Estimated by a model fitted to DFT

Q: What does ML-estimated r2SCAN+rVV10 give for the cubic SrCl₂(111)/cubic LiI(111) interface?
A: The work of separation is 0.3 J/m².

Q: What does ML-estimated r2SCAN+rVV10 give for the orthorhombic SrSn(111)/tetragonal NbAs(101) interface?
A: The work of separation is 1.98 J/m².

Q: What does ML-estimated r2SCAN+rVV10 give for the cubic Sc₄C₃(110)/cubic Cs₂SnCl₆(110) interface?
A: The work of separation is 1.6 J/m².

Task: estimate the ML-estimated r2SCAN+rVV10 result for the orthorhombic Bi₂Al₄O₉(010)/cubic SrN₂O₆(110) interface.
Answer: work of separation 0.3 J/m²

Q: What does ML-estimated r2SCAN+rVV10 give for the tetragonal CaGeN₂(101)/tetragonal MgH₂(101) interface?
A: The work of separation is 1.72 J/m².

Task: estimate the ML-estimated r2SCAN+rVV10 result for the tetragonal Ta₂Se(001)/monoclinic Lu₂Si₂O₇(010) interface (remark: this method failed a lab check: work of separation).
Answer: work of separation 0.44 J/m²

Task: estimate the ML-estimated r2SCAN+rVV10 result for I4/mmm Sr3Ti2O7(001) on Fm-3m LiI(100).
Answer: work of separation 0.39 J/m²

Task: estimate the ML-estimated r2SCAN+rVV10 result for the orthorhombic V₂C(010)/tetragonal Hf₂Ge(211) interface.
Answer: work of separation 4.23 J/m²

Q: What does ML-estimated r2SCAN+rVV10 give for P6/mmm MgB2(10-11) on P21/m NbSe3(001)?
A: The work of separation is 1.23 J/m².

Task: estimate the ML-estimated r2SCAN+rVV10 result for the cubic Nb₃Pt(111)/trigonal SnS₂(0001) interface (remark: this method failed a lab check: work of separation).
Answer: work of separation 3.93 J/m²

Task: estimate the ML-estimated r2SCAN+rVV10 result for the tetragonal MoB(001)/tetragonal PaAs₂(001) interface.
Answer: work of separation 2.32 J/m²

Task: estimate the ML-estimated r2SCAN+rVV10 result for the tetragonal In(101)/orthorhombic DyCl₃(010) interface (remark: this method failed a lab check: work of separation).
Answer: work of separation 0.38 J/m²